# Approximate values from a learned model (not simulated directly)

With ML-DFT-r2SCAN, we obtain for the ErSi/SiGe(100) interface an interface energy of 0.9 J/m².
With ML-DFT-HSE06, we obtain for orthorhombic TcGd₃O₇(001) (Cmcm) (from the bulk band edges) an ionization energy of 5.0 eV.